Calculated results with some random noise added

Ti at a Si site next to a V_N vacancy in β-Si3N4 (P63/m) was studied in approximate HSE06, where its charge-conserving binding energy for Ti_Si(-1) + v_N(-1) → Ti_Si–v_N(-2) equals 2 eV.
A complex of a zirconium atom occupying a hafnium site and a hydrogen interstitial in o-HfO2 (Pca21) was studied in approximate HSE06, where its binding energy in the neutral charge state equals 0.49 eV.
Within approximate HSE06, N on O's site next to a vacancy of Al in rhombohedral LaAlO3 is found to have a ε(+2/+1) − E_V of 1.48 eV.
Within approximate HSE06, calcium replacing a gallium atom paired with a zinc atom occupying a gallium site in wurtzite GaN (P63mc) (remark: the host may rearrange around Ca_Ga–Zn_Ga(+1)) is found to have a transition level above valence band (+1/-1) of 0.42 eV.
Within approximate HSE06, a Si_Ga substitution next to the P vacancy in zinc-blende GaP (remark: Si_Ga–v_P can rearrange into a lower defect; v_P can rearrange into a lower defect) is found to have a pair binding energy at total charge -1 of 0.87 eV.
Within approximate HSE06, a vacancy on the Si sublattice with one H atom in an interstitial position as its nearest neighbour in zinc-blende SiGe (F-43m) (an ordered alloy) is found to have a fixed-charge binding energy for v_Si(0) + H_i(-1) → v_Si–H_i(-1) of 1.91 eV.
One Ga atom in place of a host Hf atom in the first coordination shell of substitutional Mg on the Hf site in HfZrO4 (Pc) (an ordered alloy) was studied in approximate HSE06 (remark: the host may rearrange around Ga_Hf–Mg_Hf(+2); the host may rearrange around Ga_Hf(+1); the host may rearrange around Mg_Hf(+1); a lower state of Mg_Hf(+1) may be missing), where its stabilization energy of the pair in Ga_Hf(+1) + Mg_Hf(+1) → Ga_Hf–Mg_Hf(+2) equals 1.03 eV.
Within approximate r2SCAN, Co(i)^+1 in bulk 2H-MoS2 (unpaired electrons: 2) is found to have a migration barrier (within the (0 0 1) plane) of 0.69 eV.
Within approximate r2SCAN, migration of interstitial Ga in CaF2 (Fm-3m) (fluorite-type, charge +3) (remark: r2SCAN's barrier changed by -0.60 eV from the smaller supercell to the larger, so it may not be converged in the cell's size) is found to have a rate-limiting migration barrier (in all three dimensions) of 1.88 eV.
Within approximate HSE06, the Br interstitial in charge state -1 in LiTaO3 (R3c) (rhombohedral) (remark: In r2SCAN another form that isn't compact lies up to 0.5 eV below the one that the barrier counts from; The lowest form's or the saddle's largest moves, in the smaller cell and then in HSE06, add up to over 0.8 Å, so HSE06's value is less sure) is found to have a hopping barrier for long-range diffusion (in all three dimensions) of 1.18 eV.
Substitutional chlorine on the oxygen sublattice next to niobium substituting for zirconium in monoclinic ZrO2 was studied in approximate HSE06, where its pair binding energy at total charge -1 equals 0.86 eV.
Mg replacing a Ga atom paired with a Zn_Ga substitution in monoclinic Ga2O3 was studied in approximate HSE06, where its (0/-1) level measured from the valence band maximum equals 1.53 eV.
Re_Nb–V_Nb pair in bcc Nb was studied in approximate r2SCAN, where its long-range migration barrier (in all three dimensions) equals 1.84 eV.
Within approximate r2SCAN, interstitial Zr [0] in BAs (F-43m) (zinc-blende) is found to have an activation energy for migration (in all three dimensions) of 2.39 eV.
Within approximate HSE06, the Al_Si-Al_Si pair in quartz (SiO2) (P3221) is found to have an association energy for Al_Si(0) + Al_Si(+1) → Al_Si–Al_Si(+1) of 0.12 eV.
Mobile interstitial P in charge state -1 in ZnS (zinc-blende) was studied in approximate HSE06, where its energy barrier for diffusion (excluding formation) (in all three dimensions) equals 0.96 eV.
Within approximate HSE06, a complex of a missing Zn atom and a H interstitial in zinc-blende ZnSe is found to have a binding energy of the pair in charge state -1 of 1.88 eV.
Within approximate r2SCAN, interstitially diffusing N in NiSi (orthorhombic) is found to have a migration enthalpy (along [1 0 0]) of 0.85 eV.
Within approximate HSE06, a vacancy left by a missing Zr atom next to an interstitial H atom in zircon-type ZrSiO4 is found to have a pair binding energy at total charge -1 of 2.52 eV.
Within approximate r2SCAN, Ge on Ga moving with a neighbouring V_Ga carrying total charge -2 in zinc-blende GaSb is found to have a diffusion barrier (in all three dimensions) of 2.11 eV.
The Ti interstitial, q = +2 in orthorhombic YF3 (unpaired electrons: 2) was studied in approximate HSE06, where its migration barrier (along [0 1 0]) equals 1.28 eV.
The first-neighbour pair formed by the N_Ge substitutional defect and substitutional Sn on the Ge site in germanium was studied in approximate HSE06, where its binding energy (attraction positive) for N_Ge(0) + Sn_Ge(0) → N_Ge–Sn_Ge(0) equals 0.5 eV.
Within approximate HSE06, a nearest-neighbor pair of a copper interstitial and nitrogen in place of one oxygen atom in α-Al2O3 (R-3c) is found to have a binding energy for all-neutral constituents of 5.42 eV.
The 1NN complex of the V_C defect with a single Al atom replacing Si in 4H-SiC (P63mc) was studied in approximate HSE06, where its defect-pair binding energy for Al_Si(-1) + v_C(-1) → Al_Si–v_C(-2) equals 0.68 eV.